Task: estimate the ML model of a calculation of effective masses (r2SCAN on HSE06's structure, without spin-orbit coupling) result for Fe₂K₆Li₅O₁₀Re (P1, #1).
Answer: direction-averaged hole mass 23.6 m₀

Q: What does ML-r2SCAN+rVV10 give for CaCs₄Na₃SbTe₃ (P2₁/m, #11)?
A: The formation energy from the elements is -1.17 eV per atom.

Task: estimate the ML-r²SCAN result for Ca₃La₃Pd₂Rh (P6̄, #174).
Answer: estimated band gap 0.00 eV

Q: What does ML-r²SCAN give for CoGe₈Pd₂Pt (P3̄m1, #164)?
A: The modulus of rigidity is 25.1 GPa.

Q: What does ML-r²SCAN give for a (1 0 0)-oriented surface of Ca₃Ga₆MnRh₈Sc (P4/mmm, #123)?
A: The surface energy γ is 1.47 J/m2.

Q: What does ML-r²SCAN give for Y-doped Ag at 600 K?
A: The grain boundary segregation free energy is -0.40 eV.

Task: estimate the ML-PBEsol result for Hf6Ta4Si5B5 (Immm).
Answer: room-temperature resistivity 28.0 μΩ·cm

Task: estimate the ML-r²SCAN result for MgCN₂ (magnesium carbodiimide) (R3̄m, #166).
Answer: modulus of rigidity 33.0 GPa

Q: What does ML-r2SCAN+rVV10 give for the (10-10) surface of Ca5V3O12Cl (P63/m) (from the bulk band edges)?
A: The ionisation energy is 7.32 eV.

Task: estimate the ML-HSE06+SOC result for the GaAs₀.₈₇₅P₀.₁₂₅–MgS heterointerface, strained to GaAs (001) (remark: this method failed a lab check).
Answer: valence band offset (GaAs₀.₈₇₅P₀.₁₂₅ relative to MgS) 2.47 eV

Q: What does ML-r²SCAN give for a (101̄0)-oriented surface of CaGeN₄Sc₂ (P3₂, #145)?
A: The ionisation energy is 3.83 eV.

Task: estimate the ML-r²SCAN result for Cu₂IrNi₂Pd₁₁Si₆ (I4̄m2, #119).
Answer: ħω_p 3.70 eV

Task: estimate the ML-HSE06 result for BiSbTe₃ (P31m, #157).
Answer: electronic contribution to the dielectric constant 25.4

Q: What does ML-r²SCAN give for Ag₂HgSSe₃Si (Pc, #7) (temperature: 300)?
A: The κL (avg., isotopically pure, 300 K, r2SCAN-BTE) is 0.259 W/(m·K).

Q: What does ML-RPBE give for a (1 0 0)-oriented surface of AlHf₇N₄Zn₄ (P2/m, #10)?
A: The H adsorption energy (RPBE) is -0.42 eV.

Task: estimate the ML-r2SCAN+rVV10 result for a-HfAlSiON (31.2 at.% Hf, 5.7 at.% Al, 1.1 at.% Si, 39 at.% O and 22.9 at.% N) (remark: a learned potential made the glass).
Answer: Young modulus 164 GPa